Surrogate-model predictions

estimated HSE06 predicts that Ag on Si's site next to Ga on Si's site in alpha-quartz SiO2 (space group P3221) has a binding energy (positive means attraction) for (Ag_Si-Ga_Si)^2- from Ag_Si^- + Ga_Si^- of -0.02 eV.